ML estimates

We ran ML-r2SCAN+rVV10 on amorphous Ti71Bi21Zr8 oxide (remark: a learned potential made the glass) and found that its modulus of elasticity in tension is 105 GPa.
When a dilute Ti impurity in 3C-Ag is calculated with ML-r2SCAN, the enthalpy of dissolution of the solute from its elemental form is 0.60 eV.
When the hexagonal La3TiSiS7(10-10) surface (P63, #173) (from the bulk band edges) is calculated with ML-r2SCAN, the ionization potential (IP) is 3.98 eV.
We ran ML-r2SCAN with HSE06 band edges on O vacancy in GaAlO3 (I-4m2) (in the growth that favours it most) (remark: further charges may be stable) and found that its formation energy with the Fermi level at midgap is 1.23 eV.
When K2Mn(SeO3)2 (R-3m) is calculated with ML-r2SCAN+U (remark: without LO-TO splitting), the highest optical phonon frequency at Γ is 821 cm⁻¹.
When tetragonal HoCo2Ge2 (I4/mmm, #139) is calculated with ML-r2SCAN, the free-carrier plasma frequency is 3.53 eV.
When La2Si4O11 (C2/m) is calculated with ML-HSE06, on the structure from r2SCAN, the HSE06 electronic dielectric constant is 2.85.
We ran ML-r2SCAN on Pt2Hf13 (P-1) and found that its bulk elastic modulus is 124 GPa.